ML estimates for known or invented materials (not simulated directly).

At the ML-r²SCAN with HSE06 band edges level, Mg<sub>Tm</sub> in RbTmO<sub>2</sub> (No. 166) (remark: further charges may be stable; 4f levels left out) shows a trap level E<sub>t</sub> − E<sub>v</sub> (0/-) of 1.18 eV. At the ML-r²SCAN level, the (131) surface of LaGdC4 (Cmmm) shows a surface energy σ of 0.74 J/m^2.